Estimates only: a machine-learned model predicted what each named method would give, and no value below is a calculation or measurement. Some random noise has been added.

Our estimated r2SCAN+rVV10 estimate of the interfacial work of separation for the Na(110)/CrB-type TaB(111) stack with 13.1 atoms of F per square nanometre between the layers (remark: this method has passed no lab check, and failed one on pairs that react) is about 0.64 J/m2.
Based on estimated r2SCAN, the segregation energy (minimum dopant energy over interface sites minus its energy within the semiconductor) for Sn on a host lattice site placed at the Ir2Si (Co2Si type)-on-Ge(111) interface (remark: an idealized interface) is estimated at -0.2 eV.
Using estimated r2SCAN, we find that the relaxed separation work for TiO2(101) (rutile structure) coated with Pd(111), with Cl impurities at 8.0e14 cm⁻² at the boundary (remark: not checked against measurements) is about 0.11 J/m2.
When an interstitial Fe atom at the boundary between Si(110) and a film of La2Ni3 (remark: an idealized interface) is treated with estimated r2SCAN, the dopant segregation energy (positive if the dopant prefers the semiconductor interior to every interface site) is -1.80 eV.
With the estimated r2SCAN functional, the bulk-to-interface segregation energy for Cr at an interstitial site at the buried interface of ZrW2-covered Si(001) (remark: an idealized interface) works out to about -2.3 eV.
The defect-pair binding energy (all species neutral, positive for attraction) for zinc-blende ZnS containing an extra H atom between lattice sites and substitutional Fe on the Zn site as nearest neighbours, according to estimated HSE06, is 2.0 eV.
For reference, the estimated HSE06 binding energy (energy released when two neutral defects form a neutral pair) for a single O vacancy paired with one Ge atom in place of a host Si atom at nearest-neighbour distance in orthorhombic Si2N2O is about 1.8 eV.
